Estimates for ideal, clean interfaces

surrogate r2SCAN+rVV10 predicts that Fm-3m Fe3Si(111) on Pm-3m MgPd(111) has a work of separation of 3 J/m2.

surrogate r2SCAN+rVV10 predicts that cubic HfO2(111) covered by hexagonal Dy(0001) (remark: this method failed a lab check: work of separation) has a work of separation of 2.1 J/m2.